Values estimated by a neural network for real and hypothetical materials (not first-principles results):

- Ca2Y3Mg2 in Cmmm: ML-r²SCAN density of states at the Fermi energy 0.93 per eV per atom
- W₃Zn₃TeO₁₄As₂ in P321: ML-r²SCAN magnitude of the hydrostatic piezoelectric coefficient dh 0.74 pC/N
- InAg₂Tm₂ in P4/mbm: ML-r²SCAN lowest plasmon energy ħω_pl 12.0 eV
- melt-quenched amorphous Sb₃₇Se₃₀S₃₃ (at.%): ML-r2SCAN+rVV10 (remark: a learned potential made the glass) average coordination number 2.5
- C₃H₆Cl₄N₃O₂P₃ in Cmc2₁: ML-r2SCAN+rVV10 cohesive energy per atom 4.18 eV/atom
- EuNi₂S₄O₁₆ in C2/m: ML-r²SCAN cohesive energy per atom 4.68 eV/atom
- NiCsP₃O₉ in R3, at 300 K: ML-r2SCAN+U frequency below which phonons contribute 90% of κL 304 cm^-1
- GaPt₉Y₂ in Cmmm: ML-r²SCAN electronic density of states at the Fermi level N(EF) 0.538 per eV per atom
- CaMnTa2N4 in Cmcm: ML-r²SCAN hyperbolic spectral bandwidth Δ(ħω) 0.010 eV
- (110)-oriented OsThSeSO₈ surface in Pnma: ML-r²SCAN predicted surface band gap 0.66 eV
- SrPr2Ti3O10 in Cmcm: ML-r²SCAN summed IR intensity ΣI_IR 25234 km/mol
- ZnRuTa in Cmcm: ML-r²SCAN average interband dielectric loss factor ε″ over the 800–2500 nm band 20.4
- RbScSiO4 in P21/m: ML-r2SCAN shifted to the HSE06 gap index of refraction n for 589 nm light 1.71
- LiBaSn2B3 in R3m: ML-HSE06 density 5.07 g/cc
- MoAl₁₅O₂₄ in C2: ML-r²SCAN energy of the lowest non-ferromagnetic order relative to the ferromagnetic state -3 meV per magnetic atom
- Sn₃Hf₂Si in Pmma: ML-r²SCAN cohesive energy per atom 4.78 eV/atom
- Ir5Ge3 in Im-3m: ML-r²SCAN logarithmic derivative of the magnetic moment with respect to volume 3.59
- Hg0.5Cd0.5Te/Hg0.5Mg0.5S0.25Te0.75 on CdTe(110): ML-HSE06 + SOC predicted bandgap of Hg₀.₅Mg₀.₅S₀.₂₅Te₀.₇₅ 0.80 eV
- CuTl₂P₄O₁₂ in I-4: ML-r²SCAN maximum g33 over all directions 90 mV m/N
- Fe₆PdNi in P4/mmm: ML-r²SCAN lowest free-carrier plasma energy 6.20 eV
- In₂Ba₄Si₅ in P2/m: ML-r²SCAN maximum ρλ over the transport axes 63 ×10⁻¹⁶ Ω m²
- InSr₇ in Pnma: ML-r²SCAN density of states at the Fermi energy 0.71 per eV per atom
- W2RhIr9 in P4/mmm: ML-r²SCAN resistivity scaling figure of merit ρλ for the best axis 8.3 ×10⁻¹⁶ Ω m²
- Cs₂C₂O₄ in P2₁/c, F replacing O (F_{O}), in the growth that favours it most: ML-r2SCAN with HSE06 band edges (remark: further charges may be stable) defect formation energy at the valence band maximum (q = +1) -0.52 eV
- SnNaYBaO₅ in P4mm: ML-GW (G0W0@HSE06) predicted energy gap including spin-orbit interaction 4.87 eV
- Zn₁₂Ca₂P in P-1: ML-r²SCAN electronic density of states at the Fermi level N(EF) 0.272 per eV per atom
- PtZr₆O in P-1: ML-r²SCAN bulk modulus 126 GPa
- Ga₂ZnGeN₄ in I-42m: ML-r²SCAN cohesive energy per atom 4.26 eV/atom
- Au₄Pd₅Zn₅Ba₁₀ in P-6m2: ML-r²SCAN ε2^inter(1.25 eV) 22.1
- film of Pnnm Zr₂Se (010) on P-3m1 MgCl₂ (0001): ML-r2SCAN+rVV10 interface dipole potential 0.81 eV
- ZrY₆O₁₂ in R-3: ML-r2SCAN shifted to the HSE06 gap direct absorption onset at α = 1 μm⁻¹ 1.48 eV
- YK₂NaCl₆ in P2₁/c: ML-r2SCAN+rVV10 cohesive energy per atom 3.99 eV/atom